(101)-oriented TlGaSnF6 surface (space group Pmma, orthorhombic), from the bulk band edges by ML-hybrid DFT (HSE06) -> electron affinity 2.20 eV
Ba2Pd4In5 (space group Fmmm) by ML-DFT (r2SCAN) -> interband part of Im ε(ω) at a photon energy of 5 eV 5.18
FrCsGa2H2N2 (space group P-4, tetragonal) by ML-DFT (r2SCAN) -> c-axis hole effective mass 4.1 m_0
Sc3Mg12Sb (space group P4/mmm, tetragonal) by ML-DFT (r2SCAN) -> atomisation energy per atom 2.33 eV atom⁻¹
(001)-oriented BaCaPrBiO6 surface (space group P-1, triclinic) by ML-DFT (r2SCAN) -> mean of the two principal surface stresses (tension positive) 0.02 N/m
YbCo2NdB2 (space group Cmmm, orthorhombic) by ML-DFT (r2SCAN) (remark: 4f moments left out) -> lowest energy among non-FM spin configurations, referenced to FM -6 meV per magnetic atom
MgPd8As2 (space group Immm, orthorhombic) by ML-DFT (r2SCAN) -> interband part of Im ε(ω) at a photon energy of 1 eV 39.9
K3Tl2Cl3F2 (space group I4/mmm) by ML-r2SCAN+rVV10 shifted to the HSE06 gap -> reciprocal dispersive power 25.0